Surrogate-model predictions

diamond cubic elemental silicon in Fd-3m, Li_i–Te_Si center; ML-estimated HSE06; association energy (energy cost of separating the pair) for Te_Si[0] + Li_i[+1] → (Te_Si–Li_i)[+1]: 0.43 eV
trigonal La2O3 (lanthanum sesquioxide) in P-3m1, migration of the P_O–v_O pair, hexagonal, +1 charge state; ML-estimated HSE06; migration barrier: 1.47 eV
zinc-blende ZnS in F-43m, Te_S–La_Zn center; ML-estimated HSE06; association energy (energy cost of separating the pair) for neutral defects: 0.02 eV
monoclinic ZrO2 in P21/c, Se on O's site next to Sr on Zr's site; estimated HSE06 (remark: shallow levels aren't counted); charge-state transition level (+2/0) referenced to the VBM: 1.51 eV
ZnTe in F-43m, N on Te's site next to S on Te's site; ML-estimated HSE06; association energy (energy cost of separating the pair) for neutral defects: 0.04 eV
rhombohedral Al2O3 (aluminum(III) oxide) in R-3c, migration of the As interstitial, corundum, +1 charge state; estimated HSE06; migration barrier: 2.18 eV
diamond (carbon), Ni_i–H_i center; ML-HSE06 (remark: shallow levels aren't counted); acceptor ionization energy (0/-1): 4.03 eV
SiC in P63mc, Mo migration by the vacancy mechanism, 4H, on Si's site, paired with a vacancy of Si, charge +1; surrogate HSE06; migration barrier: 5.89 eV
polar orthorhombic hafnium(IV) oxide in Pca21, S_O–B_Hf center; surrogate HSE06 (remark: shallow levels aren't counted); charge-state transition level (+7/+5) referenced to the VBM: 0.63 eV
SnO2 in P42/mnm, Nb migration by the interstitial mechanism, rutile, charge +3; estimated HSE06; migration barrier: 1.64 eV
hexagonal gallium mononitride, Re_Ga–P_N center; surrogate HSE06; association energy (energy cost of separating the pair) for P_N[0] + Re_Ga[-1] → (P_N–Re_Ga)[-1]: 0.52 eV
2H-tungsten(IV) selenide, Si_W–Li_W center; ML-predicted HSE06; association energy (energy cost of separating the pair) for Li_W[-1] + Si_W[-1] → (Li_W–Si_W)[-2]: 0.57 eV
zinc-blende indium monophosphide, Si_In–Cu_In center; ML-predicted HSE06 (remark: shallow levels aren't counted); donor ionization energy (+1/0): 1.32 eV
tetragonal TiO2 (titanium(IV) oxide) in I41/amd, migration of the I_O–v_O pair, anatase, +3 charge state; ML-estimated r²SCAN; migration barrier: 2.23 eV
cubic ordered Si0.5Ge0.5 in F-43m, migration of the Cr interstitial, ordered zinc-blende, neutral; estimated r²SCAN; migration barrier: 0.79 eV
h-BN in P63/mmc, Sb on B's site next to interstitial Li; surrogate HSE06 (remark: shallow levels aren't counted); charge-state transition level (+1/0) referenced to the VBM: 3.5 eV
low quartz (silicon(IV) oxide), N_O–Al_Si center; surrogate HSE06 (remark: shallow levels aren't counted); charge-state transition level (-1/-2) referenced to the VBM: 5.37 eV
wurtzite AlN in P63mc, Be on Al's site next to Sn on Al's site; estimated HSE06; association energy (energy cost of separating the pair) for neutral defects: 4.39 eV
HfZrO4 in Pc, Li on Zr's site next to Y on Hf's site, an ordered alloy; surrogate HSE06 (remark: shallow levels aren't counted); charge-state transition level (+1/0) referenced to the VBM: 0.56 eV
CuAu-I ordered In0.5Ga0.5As, Sn_In–Sn_Ga center, long-range-ordered alloy; estimated HSE06; association energy (energy cost of separating the pair) for Sn_Ga[+1] + Sn_In[+1] → (Sn_Ga–Sn_In)[+2]: -0.26 eV
BeO in P63mc, La migration by the vacancy mechanism, wurtzite, on Be's site, paired with a vacancy of Be, charge -1; ML-estimated HSE06; migration barrier: 2.57 eV
cubic Y2O3 in Ia-3, interstitial C next to interstitial O; ML-predicted HSE06; association energy (energy cost of separating the pair) for C_i[+2] + O_i[-2] → (C_i–O_i)[0]: 2.26 eV
ZrSiO4 in I41/amd, Be on Si's site next to Fe on Si's site; ML-HSE06 (remark: shallow levels aren't counted); charge-state transition level (+2/+1) referenced to the VBM: 0.22 eV
β-gallium sesquioxide in C2/m, Sb_Ga–Mg_Ga center; surrogate HSE06; association energy (energy cost of separating the pair) for Fermi level at the conduction band minimum: 0.1 eV